Properties predicted by machine learning for real and hypothetical materials (not simulated directly):

ML-r2SCAN run on tetragonal NaBa4AlS4 (space group I-4, tetragonal) finished: shear modulus of elasticity = 18 GPa